CaH4P2O8 (P-1) | ML-HSE | estimated band gap: 7.70 eV
Bi2ScO6 (P321) | ML-r²SCAN | estimated band gap: 0.00 eV
CuGa2Te4 (P4bm) | ML-r²SCAN | estimated band gap: 0.00 eV
amorphous La42Y31Hf27 oxynitride with 50% N | ML-r2SCAN+rVV10 (remark: a learned potential made the glass) | density: 6.69 g/cm³